Machine-learning estimates, not calculations

{"compound": "monoclinic hafnia", "space_group": "P2_1/c", "system": "N-Sn pair (NO–SnHf)", "method": "surrogate HSE06", "remark": "shallow levels aren't counted", "transition level above valence band (+5/+4) [eV]": 0.57}